ML-r²SCAN+U gives Na₂CeRhF₈ [P2/m] a net magnetization of 0.084 μ_B/atom.

ML-DFT (r2SCAN) predicts that Na₃LiP₂O₇ [C222₁] has a net magnetization of 0.000 μ_B/atom.